Estimated by a model fitted to DFT

According to estimated r2SCAN+rVV10, monoclinic Cu6Sn5(001) grown on tetragonal Sr2ZnN2(001) (remark: this method failed a lab check: work of separation) has an ideal work of separation (W_sep) of 1 J/m^2.